Approximate values from a learned model for possibly hypothetical materials (not simulated directly):

amorphous Si51Ta36Sc13 oxynitride with 30% N was studied in ML-r²SCAN (remark: a learned potential made the glass), where its ΔE_form equals -2.37 eV/atom.

Within ML-r²SCAN, amorphous Si–Mg–O (30.6 at.% Si, 4.2 at.% Mg and 65.3 at.% O) (remark: a learned potential made the glass) is found to have a ΔE_form of -2.91 eV/atom.

amorphous GeAsTeSe (atomic ratio Ge:As:Te:Se = 22:18:27:33) was studied in ML-r²SCAN+D3 (remark: a learned potential made the glass), where its ΔE_form equals -0.02 eV/atom.

Within ML-r²SCAN, amorphous Si–Al–Ti–O (18.6 at.% Si, 14.3 at.% Al, 2.9 at.% Ti and 64.3 at.% O) (remark: a learned potential made the glass) is found to have a ΔE_form of -3.00 eV/atom.

amorphous As72Al21Ti7 oxide was studied in ML-r²SCAN (remark: a learned potential made the glass), where its ΔE_form equals -2.21 eV/atom.

amorphous Si–Sr–O (28.3 at.% Si, 7.5 at.% Sr and 64.2 at.% O) was studied in ML-r²SCAN (remark: a learned potential made the glass), where its ΔE_form equals -3.00 eV/atom.

amorphous AlGeAsSe (atomic ratio Al:Ge:As:Se = 11:33:8:48) was studied in ML-r²SCAN+D3 (remark: a learned potential made the glass), where its ΔE_form equals -0.28 eV/atom.

amorphous As36Al33Ta31 oxynitride with 29% N was studied in ML-r²SCAN (remark: a learned potential made the glass), where its ΔE_form equals -2.12 eV/atom.

amorphous Y49Sb36Ta15 oxynitride with 37% N was studied in ML-r²SCAN (remark: a learned potential made the glass), where its ΔE_form equals -2.15 eV/atom.

amorphous Al–Si–La–Y–O (14.4 at.% Al, 10.6 at.% Si, 6.4 at.% La, 6.4 at.% Y and 62.1 at.% O) was studied in ML-r²SCAN (remark: a learned potential made the glass), where its ΔE_form equals -3.32 eV/atom.

amorphous Si–Al–Sr–O (27.1 at.% Si, 4.9 at.% Al, 3.2 at.% Sr and 64.8 at.% O) was studied in ML-r²SCAN (remark: a learned potential made the glass), where its ΔE_form equals -2.99 eV/atom.

Within ML-r²SCAN+D3, amorphous AsSbSe (atomic ratio As:Sb:Se = 41:24:35) (remark: a learned potential made the glass) is found to have a ΔE_form of 0.00 eV/atom.

Within ML-r²SCAN, amorphous Ta–Y–Si–La–O (12.5 at.% Ta, 11.1 at.% Y, 6.1 at.% Si, 4.1 at.% La and 66.2 at.% O) (remark: a learned potential made the glass) is found to have a ΔE_form of -3.33 eV/atom.

amorphous Si–Ti–O (27 at.% Si, 6.3 at.% Ti and 66.7 at.% O) was studied in ML-r²SCAN (remark: a learned potential made the glass), where its ΔE_form equals -2.94 eV/atom.

Within ML-r²SCAN+D3, amorphous SiAsTeSe (atomic ratio Si:As:Te:Se = 10:22:34:34) (remark: a learned potential made the glass) is found to have a ΔE_form of -0.05 eV/atom.

amorphous Ta–Al–Mg–O–N (16.3 at.% Ta, 14.4 at.% Al, 5.4 at.% Mg, 56.2 at.% O and 7.7 at.% N) was studied in ML-r²SCAN (remark: a learned potential made the glass), where its ΔE_form equals -2.75 eV/atom.

amorphous GeAsSbS (atomic ratio Ge:As:Sb:S = 5:32:10:53) was studied in ML-r²SCAN+D3 (remark: a learned potential made the glass), where its ΔE_form equals -0.10 eV/atom.

Within ML-r²SCAN, amorphous Si–Al–La–O–N (25.3 at.% Si, 9.8 at.% Al, 2.6 at.% La, 47.9 at.% O and 14.3 at.% N) (remark: a learned potential made the glass) is found to have a ΔE_form of -2.53 eV/atom.

Within ML-r²SCAN, amorphous Si–La–Al–O–N (18.8 at.% Si, 18 at.% La, 3.2 at.% Al, 41.4 at.% O and 18.6 at.% N) (remark: a learned potential made the glass) is found to have a ΔE_form of -2.71 eV/atom.

amorphous Ga88Ta12 oxide was studied in ML-r²SCAN (remark: a learned potential made the glass), where its ΔE_form equals -2.36 eV/atom.

Within ML-r²SCAN, amorphous Y45Mg35Si20 oxide (remark: a learned potential made the glass) is found to have a ΔE_form of -3.32 eV/atom.

Within ML-r²SCAN, amorphous Mg–Ti–O–N (23.4 at.% Mg, 20.8 at.% Ti, 37.4 at.% O and 18.4 at.% N) (remark: a learned potential made the glass) is found to have a ΔE_form of -2.25 eV/atom.

amorphous Si–Al–La–O (22.7 at.% Si, 8.5 at.% Al, 4.3 at.% La and 64.5 at.% O) was studied in ML-r²SCAN (remark: a learned potential made the glass), where its ΔE_form equals -3.06 eV/atom.

amorphous Y63Si37 oxynitride with 32% N was studied in ML-r²SCAN (remark: a learned potential made the glass), where its ΔE_form equals -2.83 eV/atom.